# Predictions of a model fitted to DFT

At the ML-r2SCAN+rVV10 level, NbHfMn3N5 [Pnnm, no. 58] shows a magnetic energy difference ΔE = E_other − E_FM (lowest-energy other order) of -180 meV per magnetic atom. At the ML-r2SCAN+U level, Ba9Ca3Sc4Fe8O30 [P1] shows a magnetic energy difference ΔE = E_other − E_FM (lowest-energy other order) of -105 meV per magnetic atom. At the ML-r2SCAN+rVV10 level, Cr3InCuNiTe10 [P63/mmc, no. 194] shows a magnetic energy difference ΔE = E_other − E_FM (lowest-energy other order) of -13 meV per magnetic atom. According to ML-r2SCAN meta-GGA, Ni3Ag3Zn2 [P4/mmm, no. 123] has a magnetic energy difference ΔE = E_other − E_FM (lowest-energy other order) of -2 meV per magnetic atom. According to ML-PBE0, MgCu3SO3 [Cm, no. 8] has a magnetic energy difference ΔE = E_other − E_FM (lowest-energy other order) of -19 meV per magnetic atom. According to ML-r2SCAN+U, UCuNiO5 [I41/a, no. 88] has a magnetic energy difference ΔE = E_other − E_FM (lowest-energy other order) of -5 meV per magnetic atom. According to ML-r2SCAN meta-GGA, Sc3V2N5 [Cmc21, no. 36] has a magnetic energy difference ΔE = E_other − E_FM (lowest-energy other order) of -65 meV per magnetic atom. According to ML-r2SCAN meta-GGA, ScAl2FeCo5 [Cmme, no. 67] has a magnetic energy difference ΔE = E_other − E_FM (lowest-energy other order) of 25 meV per magnetic atom.